The following values are all machine-learning estimates of the named functional's results, rather than calculations or measurements. Some random noise has been added.

In surrogate HSE06, the binding energy (drop in energy from two distant neutral defects to one neutral pair) associated with a single Ca atom replacing Ge directly beside Au at an interstitial site in Ge (Fd-3m) is 2.5 eV.
Modelling the nearest-neighbour configuration of one Nb atom in place of a host Ge atom and one Cl atom in an interstitial position in germanium with surrogate HSE06, one finds that the binding energy (drop in energy from two distant neutral defects to one neutral pair) is 2.5 eV.
Our surrogate HSE06 estimate of the binding energy (cost of moving the two defects far apart, all species neutral) for the Au interstitial next to Mn at a site normally held by La in hexagonal La2O3 is 2.20 eV.
Applied to Hf-ended orthorhombic perovskite-type SrHfO3(010) coated with TiAl(101), with Al at 10.5 atoms per nm² at the boundary (remark: this method failed a lab check: a work of adhesion's change between two substrates), surrogate r2SCAN+rVV10 gives the work of separation after relaxation as 1.17 J/m2.
Our surrogate r2SCAN+rVV10 estimate of the separation energy per unit area (after relaxation, impurity kept on the side that minimizes the energy) for TiN(001) on Mo-ended Mo2B(001) (CuAl2 structure) with C impurities at 6.5e14 cm⁻² between them (remark: this method has passed no lab check, and failed one on pairs that react) is 1.55 J/m2.
Within the surrogate r2SCAN approximation, the work of separation (relaxed separated slabs minus the joined interface, per unit area, with the impurity on its preferred side) for the Sn(100)/α-MoB-type MoB(110) stack with 0.83 ML of N between the layers (remark: not checked against measurements) takes the value 0.5 J/m2.
In the surrogate r2SCAN description of the interface between Ag(111) and rutile-type IrO2(100) containing 1.4e15 atoms/cm² of N (remark: not checked against measurements), the relaxed adhesion energy (work per area to split the interface, minimized over which surface keeps the impurity) is 0.2 J/m2.
Entry for a single S atom replacing Ge at an interface site in the Zr2Si/Ge(001) stack (remark: an idealized interface): surrogate r2SCAN dopant segregation energy = about -3.1 eV.
This section concerns a substitutional Si atom sitting between the HfC film and the Ge(111) surface (remark: an idealized interface), whose minimum segregation energy (interface minus semiconductor interior, at the most favourable site) in surrogate r2SCAN is about 0.05 eV.
Surrogate HSE06 | a single B atom replacing Ca adjacent to N substituting for F in CaF2 (Fm-3m) (remark: all defects neutral) | binding energy | 5.7 eV
The surrogate HSE06 data give the neutral-state binding energy for P occupying one S site and interstitial Cr on neighbouring sites in bulk 2H-WS2 as 2.06 eV.
With exchange and correlation described by surrogate HSE06, the neutral binding energy (referenced to the two isolated neutral defects, positive if pairing is favoured) for the nearest-neighbour configuration of Mo occupying one W site and the Te_Se substitutional defect in bulk 2H-WSe2 is 0.6 eV.
